Surrogate-model predictions

1. Pm-3m YAg(111) on Pnma PtGe(011): ML-estimated r2SCAN+rVV10 work of separation W_sep 2.97 J/m^2
2. Pnnm Pd2B(010) on Pm-3m Ni3Si(100): ML-estimated r2SCAN+rVV10 work of separation W_sep 3.87 J/m^2
3. hexagonal TaB2(0001) grown on hexagonal Hf(10-10): ML-estimated r2SCAN+rVV10 work of separation W_sep 6.73 J/m^2
4. V(110)–Pd-terminated PdCoO2(0001) interface: ML-estimated r2SCAN+rVV10 (remark: this method has passed no lab check, and failed one on pairs that react) work of separation W_sep 6.56 J/m^2
5. tetragonal WB(112) grown on hexagonal C(0001): ML-estimated r2SCAN+rVV10 work of separation W_sep 0.47 J/m^2
6. M'-type GdTaO4(11-1) grown on β-CdUO4(010): ML-estimated r2SCAN+rVV10 work of separation W_sep 1.19 J/m^2
7. Pm-3m SrHg(111) on I4/mcm Pt3Ge(101): ML-estimated r2SCAN+rVV10 work of separation W_sep 2.37 J/m^2
8. Fm-3m PtIn2(111) on Fm-3m Co(111): ML-estimated r2SCAN+rVV10 work of separation W_sep 2.08 J/m^2
9. cubic TbHg(110) grown on orthorhombic ZnCl2(010): ML-estimated r2SCAN+rVV10 (remark: this method failed a lab check: work of separation) work of separation W_sep 1.5 J/m^2
10. body-centered cubic Mo(110) grown on orthorhombic YGe3(001): ML-estimated r2SCAN+rVV10 work of separation W_sep 3.44 J/m^2
11. hexagonal Co(0001) grown on cubic Fe(100): ML-estimated r2SCAN+rVV10 work of separation W_sep 4.65 J/m^2
12. AgMg(110)–C-terminated Ti3AlC(111) interface: ML-estimated r2SCAN+rVV10 (remark: this method has passed no lab check, and failed one on pairs that react) work of separation W_sep 2.77 J/m^2